Estimates for ideal, clean interfaces

Compound; Method; Remark; Work of separation [J m-2]
Be(10-10) [P63/mmc] deposited on Bi2O2Se(112) [I4/mmm]; ML-predicted r²SCAN+rVV10; this method failed a lab check: work of separation; 1.6
NbAs(001) [I41md] deposited on Cu2GeTe3(010) [Imm2]; ML-predicted r²SCAN+rVV10; -; 2.52
TiSi2(001) [Fddd] deposited on Ti2AlN(0001) [P63/mmc]; ML-predicted r²SCAN+rVV10; -; 4.46
LuMg(100) [Pm-3m] deposited on Ti2AlC(0001) [P63/mmc]; ML-predicted r²SCAN+rVV10; -; 2.89